Surrogate-model predictions

formula, symmetry, case, method, remark, result
4H-silicon carbide, -, "Si-vacancy-assisted migration of Si-site In, neutral charge state", ML-estimated DFT-r2SCAN, -, migration barrier 5.61 eV
2H-aluminum nitride, -, Va_N-Liᵢ, ML-predicted DFT-HSE06, -, binding energy (positive if they attract) (v_N(-2) + Li_i(+1) → v_N–Li_i(-1)) 2.83 eV
orthorhombic HfO₂ (hafnium oxide), "Pca2₁, no. 29", Mo_Hf-Hᵢ, surrogate DFT-HSE06, -, binding energy (positive if they attract) (Fermi level at mid-gap) -0.04 eV
silicon-I, -, Na_Si-Feᵢ, ML-predicted DFT-HSE06, shallow levels aren't counted, transition level above valence band (+1/0) 0.38 eV
quartz (silica), "P3₂21, no. 154", Ba_Si-P_O, estimated DFT-HSE06, -, binding energy (positive if they attract) (Ba_Si(+1) + P_O(+1) → Ba_Si–P_O(+2)) 6.27 eV
theta-alumina, -, Mo_Al-Crᵢ, estimated DFT-HSE06, shallow levels aren't counted, transition level below conduction band (-1/-2) 0.07 eV
beta-gallium oxide, -, Si_O-Beᵢ, ML-estimated DFT-HSE06, shallow levels aren't counted, transition level above valence band (+6/+4) 1.67 eV
zinc-blende gallium arsenide, "F4̄3m, no. 216", Zn_Ga-Kᵢ, ML-predicted DFT-HSE06, -, binding energy (positive if they attract) (between neutral defects) 1.77 eV
wurtzite gallium nitride, -, Sn_Ga-Clᵢ, surrogate DFT-HSE06, -, binding energy (positive if they attract) (Sn_Ga(+1) + Cl_i(-1) → Sn_Ga–Cl_i(0)) 0.6 eV